Output of a DFT surrogate for known or invented materials.

With an ML model of a dielectric-dependent hybrid + SOC, we obtain for the La0.5Y0.5Sc0.75Lu0.25O3/Sr0.5Ca0.5ZrO3 interface, pseudomorphic on NdScO3(001) (remark: this method failed a lab check) a valence band lineup (first layer measured from the second layer) of 0.81 eV.

Calculations on β-Al0.5Ga1.5O3/β-Al0.5In0.25Ga1.25O3 on β-Al1.25In0.5Ga0.25O3(010) with an ML model of a dielectric-dependent hybrid + SOC (remark: this method failed a lab check) yield a valence band lineup (first layer measured from the second layer) of -0.02 eV.